Estimates, from a fitted model

Columns: ML-estimated unit-cell parameter a [angstroms]; ML-estimated temperature of fusion [K]; ML-estimated bulk modulus [gigapascals]; ML-estimated Debye temperature θ_D [K]
AsCa2CrFeO3 [P4/nmm]: 3.78 1832 99 404
Y2S [P63/mmc]: 3.95 2081 73 318
Sm4Ti2S3O7 [I41/amd]: 4.53 2105 124 385
CaGa2Si2 [P63/mmc]: 4.07 1133 66 399
Co0.9Ir0.1O2 [P42/mnm]: 4.07 1221 147 503
CeSn1.7Pb1.3 [Pm-3m]: 4.52 1296 55 169
BaFe1.87Ni0.13As2 [I4/mmm]: 3.95 1538 68 295
Y3Bi2Cl3O6 [P63/m]: 5.29 1506 81 294
BiAs [R3m]: 4.25 728 43.9 172
Al5H15N8 [Fd-3]: 7.8 657 28.5 536
HfPSn [P63mc]: 3.86 1652 111 308
Si5N6 [P3221]: 7.0 2258 240 956
NdTiPd3 [P63/mmc]: 4.70 1456 119 211
Hf0.68Nb0.32C0.94 [Fm-3m]: 4.14 3782 259 595
Tl2Se3 [Ia-3]: 10.6 650 22.7 122
NdO4 [P4/mbm]: 6.25 1288 83 351
Ti0.8855Sn0.0565Fe1.902Mo0.156 [P63/mmc]: 5.29 1660 188 472
BiYSe [P213]: 4.34 1631 68 215
YFe3Cu [I4mm]: 5.32 1271 101 333
Co3O2Sc [P6/mmm]: 4.76 1683 176 461
TiV2S4 [Fd-3m]: 9.1 1761 97 420
K5Co2S5 [I4mm]: 7.4 1045 24.0 226
Fe3Ba5F19 [I4cm]: 8.0 1136 50.0 292
GaPdSn2 [P-3m1]: 4.54 728 82 238
Tb3Sc2Ga3O12 [Ia-3d]: 12.1 2158 167 515
Mn0.08Zn0.92Ga2Se4 [I-42m]: 5.60 1352 47.9 255
ErIrSn [P-62m]: 7.5 2013 135 244
NdNiMg [P-62m]: 7.6 1030 55 236
Hg2STe [I-42d]: 6.5 976 52 143
NiTaNS2 [I4/mcm]: 5.17 1561 101 318
Yb5Ga2.4Al0.6 [P4/ncc]: 9.6 1048 41.8 187
KCl0.79Br0.21 [Fm-3m]: 6.9 1010 17.5 213